Machine-learning estimates

We ran ML-HSE06 hybrid DFT on the (201) surface of ordered Mg0.2Cd0.5Hg0.3S (space group Cm, No. 8) (from the bulk band edges) and found that its ionization energy is 6.6 eV. When the (11-3) surface of ScAlCrFeO6 (space group P21/c, No. 14) (from the bulk band edges) is calculated with ML-r²SCAN+U, the ionization energy is 6.3 eV. When the (010) surface of B3Sb2HO8 (space group P2/c) (from the bulk band edges) is calculated with ML-r2SCAN meta-GGA, the ionization energy is 7.0 eV. We ran ML-HSE06 hybrid DFT on the (102) surface of PTe (space group P21/c, No. 14) (from the bulk band edges) and found that its ionization energy is 5.4 eV. We ran ML-HSE06 hybrid DFT on the (10-1) surface of PdHf2S4 (space group C2/m, No. 12) (from the bulk band edges) and found that its ionization energy is 5.7 eV. We ran ML-r2SCAN meta-GGA on the (111) surface of Ba2As2O5 (space group P21/c, No. 14) (from the bulk band edges) and found that its ionization energy is 4.8 eV. When the (20-1) surface of MnFeGe2O6 (space group C2/c) (from the bulk band edges) is calculated with ML-r²SCAN+U, the ionization energy is 5.6 eV. When the (201) surface of La2Ag(AsO4)2 (space group C2/m, No. 12) (from the bulk band edges) is calculated with ML-HSE06 hybrid DFT, the ionization energy is 6.8 eV. We ran ML-r²SCAN+rVV10 on the (100) surface of BaCaZnAs2 (space group Cmc21) (from the bulk band edges) and found that its ionization energy is 3.7 eV. When the (110) surface of Y2GeSe4 (space group Fd-3m, No. 227) (from the bulk band edges) is calculated with ML-HSE06 hybrid DFT, the ionization energy is 5.2 eV. When the (100) surface of TbSi2O4 (space group C2/c, No. 15) (from the bulk band edges) is calculated with ML-r2SCAN meta-GGA (remark: 4f levels left out), the ionization energy is 5.5 eV. We ran ML-HSE06 hybrid DFT on the (100) surface of Ca2MnSbO6 (space group C2/m, No. 12) (from the bulk band edges) and found that its ionization energy is 5.5 eV. When the (11-20) surface of Y3AlVS7 (space group P63, No. 173) (from the bulk band edges) is calculated with ML-r2SCAN meta-GGA, the ionization energy is 3.7 eV. We ran ML-r2SCAN meta-GGA on the (010) surface of titanium(IV) oxide (space group Pbcn, No. 60) (from the bulk band edges) and found that its ionization energy is 7.6 eV. We ran ML-r²SCAN+U on the (110) surface of CsCoGeO4 (space group Pna21, No. 33) (from the bulk band edges) and found that its ionization energy is 5.7 eV. When the (001) surface of CsTa(AsO4)2 (space group C2/m) (from the bulk band edges) is calculated with ML-r2SCAN meta-GGA, the ionization energy is 5.9 eV. When the (010) surface of LaAuO3 (space group Pbcm, No. 57) (from the bulk band edges) is calculated with ML-HSE06 hybrid DFT, the ionization energy is 6.4 eV. We ran ML-HSE06 hybrid DFT on the (101) surface of Ba2MgB2S6 (space group C2/m, No. 12) (from the bulk band edges) and found that its ionization energy is 5.9 eV. We ran ML-r²SCAN+rVV10 on the (0001) surface of SrCa2Sb2 (space group P-3m1, No. 164) (from the bulk band edges) and found that its ionization energy is 3.2 eV. We ran ML-HSE06 hybrid DFT on the (101) surface of LaScO3 (space group Pnma) (from the bulk band edges) and found that its ionization energy is 5.8 eV. When the (110) surface of Sr2RuF8 (space group C2/m, No. 12) (from the bulk band edges) is calculated with ML-r2SCAN meta-GGA, the ionization energy is 5.7 eV. We ran ML-HSE06 hybrid DFT on the (0001) surface of Bi4VTe7 (space group P-3m1, No. 164) (from the bulk band edges) and found that its ionization energy is 5.1 eV. We ran ML-r²SCAN+U on the (010) surface of perovskite yttrium orthochromite (from the bulk band edges) and found that its ionization energy is 5.3 eV. We ran ML-r2SCAN meta-GGA on the (010) surface of PrAl3(BrO3)4 (space group P21/c, No. 14) (from the bulk band edges) (remark: 4f levels left out) and found that its ionization energy is 6.9 eV.